{"compound": "orthorhombic Ca2SbGaO6", "space_group": "Pnma, No. 62", "method": "ML-r²SCAN", "predicted band-gap energy [eV]": 3.19}
{"compound": "monoclinic Mn4Ga4Co2Ir9Rh3", "space_group": "Pm, No. 6", "method": "ML-r²SCAN", "predicted band-gap energy [eV]": 0.00}
{"compound": "W7B20", "space_group": "C2/m", "method": "ML-r²SCAN", "predicted band-gap energy [eV]": 0.00}
{"compound": "monoclinic MgSn(BO3)2", "space_group": "P2/m, No. 10", "method": "ML-r²SCAN", "predicted band-gap energy [eV]": 4.25}